Wherever a method is named below, the value is a machine-learned estimate of what it would give, not a calculation or measurement. Some random noise has been added.

Evaluating the segregation energy (dopant energy at the best interface site minus that inside the semiconductor) for a substitutional Mg atom at the Re (hcp)/Ge(001) interface (remark: an idealized interface) with surrogate r2SCAN gives about -2.21 eV.
The surrogate r2SCAN result for the solute segregation energy (energy with the dopant at its preferred interface site less that with it in the semiconductor) of a single Mg atom replacing Ge in the interfacial region of Sr (fcc)/Ge(111) (remark: an idealized interface) is about -0.4 eV.
The surrogate r2SCAN prediction for the interfacial segregation energy of an interstitial Ta atom at the interface that Si(001) forms with amorphous ScTaO4 (remark: an idealized interface; a learned potential made the glass) is -0.9 eV.
[surrogate r2SCAN] The segregation energy (negative when the best interface site is more stable than a site inside the semiconductor) for a substitutional B atom where Ni3Si meets Ge(110) (remark: an idealized interface) is -0.4 eV.
The table lists the surrogate r2SCAN energy of segregation (dopant at the optimal interface site minus dopant in the semiconductor) for a single Hf interstitial at the interface of amorphous Ga0.9Al0.1O1.5 on Si(001) (remark: an idealized interface; a learned potential made the glass) as about -2.69 eV.
Within the surrogate r2SCAN approximation, the segregation energy (negative when the best interface site is more stable than a site inside the semiconductor) for amorphous Sc0.9Hf0.1O1.55 on Si(001) with an extra Ta atom between lattice sites at the interface (remark: an idealized interface; a learned potential made the glass) takes the value about 0.1 eV.
The segregation energy (energy change on moving the dopant from inside the semiconductor to its most stable interface site) obtained with surrogate r2SCAN for Te on the Si sublattice at an interface site in the Sc5Si3 (Mn5Si3 type)/Si(111) stack (remark: an idealized interface) is -2.1 eV.
Evaluating the segregation energy (dopant energy at the best interface site minus that inside the semiconductor) for one Ni atom in an interstitial position at the interface between HfGe and Si(111) (remark: an idealized interface) with surrogate r2SCAN gives about -2.0 eV.
[surrogate r2SCAN] The interface segregation energy (lowest-energy interface site minus semiconductor bulk site) for Bi at a site normally held by Si at the buried interface of TaAl3 (relaxed from COD 4312726)-covered Si(001) (remark: an idealized interface) is about -0.6 eV.
The surrogate r2SCAN prediction for the segregation energy (final minus initial energy as the dopant leaves the semiconductor interior for the best interface site) of Zn substituting for Ge at the plane of contact between Ru2Si and Ge(111) (remark: an idealized interface) is about -0.8 eV.
Surrogate r2SCAN puts the solute segregation energy (energy with the dopant at its preferred interface site less that with it in the semiconductor) for Sb on the Ge sublattice where amorphous TiO2 meets Ge(001) (remark: an idealized interface; a learned potential made the glass) at -0.2 eV.
Going by surrogate r2SCAN, the segregation energy (best interface site versus semiconductor bulk, negative values favour pile-up) for the amorphous Tb2O3/Si(001) heterointerface hosting an interstitial N atom (remark: an idealized interface; a learned potential made the glass) should be -1.7 eV.
